Estimates from a network trained on simulations for known or invented materials.

Bi(0001) on CaCO3(10−14) (calcite structure) by ML-r2SCAN+rVV10 with HSE06 band edges -> electron barrier 3.7 eV